Surrogate-model predictions

| Compound | Space group | Case | Theory | Remark | Result |
|---|---|---|---|---|---|
| rock-salt MgO | - | C_O bound to a nearest-neighbour O vacancy in the +2 charge state | ML-estimated r2SCAN | - | migration barrier 2.85 eV |
| monoclinic HfO2 | - | substitutional C on the O site as a nearest neighbour of a single Na interstitial | ML-estimated HSE06 | - | association energy for C_O(+6) + Na_i(+1) → C_O–Na_i(+7) -1 eV |
| α-Al2O3 | - | C on the O sublattice directly beside one K atom in place of a host Al atom | ML-HSE06 | - | binding energy at E_F = the conduction band's bottom -1.23 eV |
| Sc2O3 | - | substitutional Sr on the Sc sublattice diffusing with a Sc vacancy in the -4 charge state, bixbyite | surrogate r2SCAN | - | hopping barrier for long-range diffusion 2.65 eV |
| HfZrO4 | Pc | Fe-on-Hf substitution next to one Ti atom in place of a host Hf atom, an ordered alloy | ML-estimated HSE06 | shallow levels aren't counted | energy of the +3/+2 transition above the valence band top 0.32 eV |
| anatase TiO2 | I41/amd | complex of Al occupying one Ti site and a single Hf atom replacing Ti at nearest-neighbour separation | ML-HSE06 | - | binding energy (positive if they attract) (Al_Ti(-1) + Hf_Ti(0) → Al_Ti–Hf_Ti(-1)) -0.01 eV |
| silicon | - | nearest-neighbour configuration of Ag on the Si sublattice and Ge substituting for Si | surrogate HSE06 | shallow levels aren't counted | energy of the +1/0 transition above the valence band top 0.19 eV |
| hafnon (HfSiO4) | - | Ga_Hf-Y_Si pair | ML-HSE06 | - | reaction energy gain for Ga_Hf(0) + Y_Si(0) → Ga_Hf–Y_Si(0) 1.55 eV |
| monoclinic ZrO2 | - | substitutional La on the Zr site immediately neighbouring a single C interstitial | ML-predicted HSE06 | - | binding energy at E_F = the host's own trapped hole's level 0.36 eV |
| fluorite CaF2 | - | -1 state of As_F + V_F complex | ML-r2SCAN | - | hopping barrier for long-range diffusion 2.22 eV |
| h-BN | P63/mmc | Ga on N's site next to Li on B's site | ML-estimated HSE06 | shallow levels aren't counted | transition level above valence band (0/-1) 3.25 eV |
| ceria (CeO2) | - | N interstitial next to the Mn_i defect | estimated HSE06 | shallow levels aren't counted | thermodynamic +1/0 level above the valence band 2.44 eV |
| zinc-blende GaAs | - | Hf on the Ga sublattice immediately neighbouring Ta at a site normally held by Ga | estimated HSE06 | - | complex binding energy for total charge +2 -0.18 eV |
| 4H-SiC | - | Ge_C substitution next to an extra, interstitial fluorine atom | estimated HSE06 | shallow levels aren't counted | transition level above valence band (0/-1) 1.07 eV |
| wurtzite GaN | P63mc | C_i-F_i complex | estimated HSE06 | - | binding energy (positive if they attract) (between neutral defects) 2.79 eV |
| bixbyite In2O3 | Ia-3 | As on In's site next to S on O's site | surrogate HSE06 | shallow levels aren't counted | ε(+8/+6) above the valence band maximum 0.29 eV |
| wurtzite ZnO | P63mc | Cl_i-Cr_i pair | estimated HSE06 | - | binding energy at E_F = the conduction band's bottom 0.47 eV |
| quartz-type GeO2 | - | Be on Ge's site next to interstitial Be | surrogate HSE06 | - | binding energy (positive if they attract) (Fermi level at mid-gap) 4.08 eV |
| wurtzite BeO | P63mc | As on O's site next to C on Be's site | ML-estimated HSE06 | - | defect-pair binding energy for As_O(+2) + C_Be(+2) → As_O–C_Be(+4) -0.5 eV |
| β-gallium(III) oxide | - | Fe atom occupying a Ga lattice site neighboring a vanadium interstitial defect | ML-estimated hybrid DFT (HSE06) | - | E_b for Fe_{Ga}[0] + vanadium_{i}[3+] → (Fe_{Ga}–vanadium_{i})[3+] (> 0 is attractive) 0 eV |
| zinc-blende InP | F-43m | As on In's site next to Ge on In's site | estimated HSE06 | - | binding energy (positive if they attract) (As_In(+2) + Ge_In(+1) → As_In–Ge_In(+3)) -0.52 eV |
| molybdenite (MoS2) | P63/mmc | antimony substituting for molybdenum next to silicon in place of one molybdenum atom | ML-estimated HSE06 | shallow levels aren't counted | ε(-1/-2) referenced to the valence band edge 0.77 eV |
| zinc-blende GaP | - | complex of barium on the gallium site and substitutional oxygen on the phosphorus sublattice | estimated HSE06 | shallow levels aren't counted | (+1/0) level measured from the valence band maximum 0.12 eV |
| C | Fd-3m | migration of interstitial Zn, diamond-cubic, charge 0 | ML-estimated HSE06 | - | rate-limiting migration barrier 2.17 eV |